Estimates for ideal, clean interfaces

1. P-62m Pt2Ge(10-11) on C2/m NbAs2(20-1): ML-r2SCAN+rVV10 interfacial work of separation 2.31 J m⁻²
2. cubic CdTe(110) on a zircon-type YVO$_4$(100) substrate: ML-r2SCAN+rVV10 interfacial work of separation 0.53 J m⁻²
3. C2/m Nb6C5(11-1) on P63/mmc Ta3AlC2(0001): ML-r2SCAN+rVV10 interfacial work of separation 4.15 J m⁻²
4. NiAl(110) in contact with CuAl2-structured Ta$_2$Si(112): ML-r2SCAN+rVV10 (remark: this method has passed no lab check, and failed one on pairs that react) interfacial work of separation 3.28 J m⁻²